ML estimates for possibly hypothetical materials.

[ML-r2SCAN+rVV10 with HSE06 band edges] InAl4Sb5 (space group Imm2), Pm on In's site, in the growth that favours it most (remark: further charges may be stable): formation energy at the VBM for charge state 0 = 2.14 eV
[ML-r2SCAN with HSE06 band edges] PSbSe3 (space group No. 62), P_Sb center, in the growth regime where the defect forms most readily (remark: further charges may be stable): formation energy at the VBM for charge state 0 = 0.24 eV
[ML-r2SCAN+rVV10 with HSE06 band edges] Sr2AlSnP (space group No. 11), Va_Sr center, in the growth regime where the defect forms most readily (remark: further charges may be stable): formation energy at the VBM for charge state 0 = 3.28 eV
[ML-r2SCAN with HSE06 band edges] CsTaSeS2 (space group Cmc21), As on Se's site, in the growth that favours it most (remark: further charges may be stable): formation energy at the VBM for charge state 0 = 1.13 eV
[ML-r2SCAN with HSE06 band edges] ReO3-type scandium(III) fluoride, Ge_Sc center, in the growth regime where the defect forms most readily (remark: further charges may be stable): formation energy at the VBM for charge state 0 = 1.74 eV
[ML-r2SCAN+rVV10 with HSE06 band edges] Na2CaMo6Se8 (space group No. 1), Va_Mo center, in the growth regime where the defect forms most readily (remark: further charges may be stable): formation energy at the VBM for charge state 0 = 2.04 eV
[ML-r2SCAN with HSE06 band edges] Mg2ZnP2 (space group No. 156), Al_Mg center, in the growth regime where the defect forms most readily (remark: further charges may be stable): formation energy at the VBM for charge state 0 = 1.01 eV
[ML-r2SCAN with HSE06 band edges] LaAuO2 (space group No. 12), Ca_La center, in the growth regime where the defect forms most readily (remark: further charges may be stable): formation energy at the VBM for charge state 0 = 1.23 eV
[ML-r2SCAN with HSE06 band edges] TiGe3O8 (space group No. 139), H_i center, in the growth regime where the defect forms most readily (remark: further charges may be stable): formation energy at the VBM for charge state 0 = 1.47 eV
[ML-r2SCAN+rVV10 with HSE06 band edges] Li2In2Se3S (space group C2), Li vacancy, in the growth that favours it most (remark: further charges may be stable): formation energy at the VBM for charge state 0 = 1.39 eV
[ML-r2SCAN+rVV10 with HSE06 band edges] Ag2GaInSe4 (space group I-4), Si on Ga's site, in the growth that favours it most (remark: further charges may be stable): formation energy at the VBM for charge state 0 = 0.93 eV
[ML-r2SCAN with HSE06 band edges] MgAl4O7 (space group No. 15), H_i center, in the growth regime where the defect forms most readily (remark: further charges may be stable): formation energy at the VBM for charge state 0 = 3.25 eV